ML-r2SCAN meta-GGA predicts that Ti3MnRu2Al3 (P-62m) has a K_0 of 170 GPa.

ML-r2SCAN with HSE06 band edges gives N on O's site in Lu2TeO6 (P212121) (remark: further charges may be stable) a donor level (+/0) above E_v of 1.46 eV.